Estimated by a model fitted to DFT

Pt (100)/NbAs (001) by ML-r2SCAN+rVV10 → ideal work of separation (W_sep) 5.59 J/m2
Na2PtO2 (010)/PbClF (001) by ML-r2SCAN+rVV10 → ideal work of separation (W_sep) 0.69 J/m2